Estimated by a model fitted to DFT

ML-predicted r2SCAN+rVV10 predicts that a fcc Pt(111)/cubic Ca$_{3}$SnO(100) junction (remark: this method failed a lab check: work of separation) has a work of separation of 1.81 J/m². ML-predicted r2SCAN+rVV10 gives a cubic LaCd(100)/tetragonal Ta$_{2}$Ni(211) junction a work of separation of 2.83 J/m². ML-predicted r2SCAN+rVV10 gives a tetragonal Fe$_{2}$B(001)/orthorhombic HfSi(210) junction a work of separation of 4.05 J/m². ML-predicted r2SCAN+rVV10 predicts that a cubic Laves phase ScNi$_{2}$(111)/hexagonal Nb$_{2}$AlC(0001) junction has a work of separation of 4.98 J/m². ML-predicted r2SCAN+rVV10 predicts that R-3c AlF3(01-12) on F-43m BAs(110) has a work of separation of 0.73 J/m². ML-predicted r2SCAN+rVV10 gives a cubic V$_{3}$Ge(111)/hcp Tl(10$\bar{1}$0) junction a work of separation of 2.11 J/m². ML-predicted r2SCAN+rVV10 predicts that a cubic HfRu(110)/tetragonal WB(112) junction has a work of separation of 4.53 J/m². ML-predicted r2SCAN+rVV10 gives a cubic MgAl$_{2}$O$_{4}$(110)/rock-salt LiF(100) junction a work of separation of 0.63 J/m². ML-predicted r2SCAN+rVV10 gives a monoclinic Nb$_{2}$Se(001)/rhombohedral Y$_{2}$C(10$\bar{1}$4) junction a work of separation of 1.72 J/m². ML-predicted r2SCAN+rVV10 predicts that a cubic Ir(111)/orthorhombic InSbS$_{3}$(001) junction (remark: this method failed a lab check: work of separation) has a work of separation of 1.74 J/m². ML-predicted r2SCAN+rVV10 gives P4/mmm Sr2Nb5O9(001) on Fdd2 Sr3P4(110) (remark: this method failed a lab check: work of separation) a work of separation of 1.07 J/m². ML-predicted r2SCAN+rVV10 predicts that a trigonal BaZnO$_{2}$(10$\bar{1}$0)/rhombohedral Ba$_{2}$NF(0001) junction has a work of separation of 0.93 J/m². ML-predicted r2SCAN+rVV10 gives a cubic CoGa(110)/bcc Ra(110) junction a work of separation of 1.65 J/m². ML-predicted r2SCAN+rVV10 predicts that a tetragonal Fe$_{2}$B(001)/monoclinic InTaO$_{4}$(010) junction (remark: this method failed a lab check: work of separation) has a work of separation of 1.79 J/m². ML-predicted r2SCAN+rVV10 gives a hexagonal MoC(10$\bar{1}$0)/α-Ta(100) junction a work of separation of 5.5 J/m². ML-predicted r2SCAN+rVV10 gives Pb(001)/C-ended W$_{2}$C(110) (remark: this method has passed no lab check, and failed one on pairs that react) a work of separation of 1.41 J/m². ML-predicted r2SCAN+rVV10 predicts that a tetragonal NbPd$_{3}$(112)/orthorhombic Ca$_{2}$Ga$_{2}$O$_{5}$(010) junction (remark: this method failed a lab check: work of separation) has a work of separation of 2.31 J/m². ML-predicted r2SCAN+rVV10 predicts that a fcc Co(110)/cubic Ca(100) junction has a work of separation of 2.63 J/m². ML-predicted r2SCAN+rVV10 gives a rhombohedral Y$_{2}$C(0001)/cubic ScPd$_{3}$(111) junction a work of separation of 3.08 J/m². ML-predicted r2SCAN+rVV10 gives P6/mmm BaAg5(0001) on P-3m1 CaMg2As2(0001) (remark: this method failed a lab check: work of separation) a work of separation of 1.03 J/m². ML-predicted r2SCAN+rVV10 predicts that P63/mmc Zn(0001) on P6/mmm HfB2(0001) has a work of separation of 3.51 J/m². ML-predicted r2SCAN+rVV10 predicts that R-3c InF3(10-14) on I41/a CaMoO4(001) has a work of separation of 1.19 J/m². ML-predicted r2SCAN+rVV10 predicts that R-3m PdCoO2(01-15) on Pm-3m ScPd3(111) has a work of separation of 2.72 J/m². ML-predicted r2SCAN+rVV10 predicts that Mo(110) on PbO(001) (litharge structure) (remark: this method failed a lab check: a work of adhesion's change between two substrates) has a work of separation of 0.96 J/m². ML-predicted r2SCAN+rVV10 predicts that Fm-3m LaSe(100) on Pm-3m RuAl(110) has a work of separation of 2.32 J/m². ML-predicted r2SCAN+rVV10 gives a hexagonal Zr(0001)/hexagonal LiPd(0001) junction a work of separation of 4.07 J/m². ML-predicted r2SCAN+rVV10 gives a tetragonal BaO$_{2}$(001)/wurtz-stannite Cu$_{2}$MgSiS$_{4}$(010) junction a work of separation of 0.4 J/m². ML-predicted r2SCAN+rVV10 predicts that Sb(0001)/Sr-ended SrVO$_{3}$(001) (remark: this method has passed no lab check, and failed one on pairs that react) has a work of separation of 0.62 J/m². ML-predicted r2SCAN+rVV10 gives a hexagonal La$_{10}$Si$_{8}$O$_{3}$(10$\bar{1}$0)/apatite Ca$_{5}$P$_{3}$O$_{12}$F(10$\bar{1}$1) junction (remark: this method failed a lab check: work of separation) a work of separation of 0.95 J/m². ML-predicted r2SCAN+rVV10 gives R32 Ni3Se2(01-12) on Pm-3m MgPd(110) a work of separation of 1.17 J/m². ML-predicted r2SCAN+rVV10 gives P4/mmm TaRu(110) on Pnma BaH2(011) (remark: this method failed a lab check: work of separation) a work of separation of 2.05 J/m². ML-predicted r2SCAN+rVV10 predicts that a trirutile MgTa$_{2}$O$_{6}$(100)/cubic CsBr(110) junction has a work of separation of 0.33 J/m².